Estimates, from a fitted model

This thesis concerns CsFe$_2$P$_2$, which has an ML-estimated work function of 1.4 electron volts.